Learned estimates of DFT results for possibly hypothetical materials (not first-principles results)

ML-r2SCAN+rVV10 run on non-crystalline Hf–B (53 at.% Hf and 47 at.% B, 2.421 g/cc) (remark: a learned potential made the glass) finished: Young's modulus = 200 GPa